| Crystal | Space group | Theory | Predicted energy band gap [eV] |
|---|---|---|---|
| Rb2BrCl | R-3m | ML-HSE | 5.7 |
| CsSb(SO4)2 | Cmm2 | ML-HSE | 5.7 |
| La4Bi2Mn2O4Te | I4/mmm | ML-HSE | 1.0 |
| LiBa3RuNb4O15 | P-1 | ML-HSE | 1.9 |